At the ML-r2SCAN+rVV10 level, intermetallic Nb$_{2}$W$_{4}$Mo$_{3}$ (space group P-3m1, No. 164) shows a modulus of rigidity (G) of 125 GPa.

According to ML-r2SCAN, a single Br ↔ Bi site swap in Bi$_{2}$O$_{2}$IBr (space group P4mm, No. 99) (charge: 0) has a swap energy ΔE$_{swap}$ for two nearby atoms of 4.5 eV.

At the ML-HSE06 level, intermetallic Sr$_{2}$CdIn$_{3}$ (space group P3m1, No. 156) shows a predicted bandgap of 0.0 eV.

At the ML-r2SCAN level, Ba$_{2}$Mg$_{3}$O$_{5}$ (barium magnesium oxide) (space group Immm, No. 71) shows a bulk modulus B$_{0}$ of 103 GPa.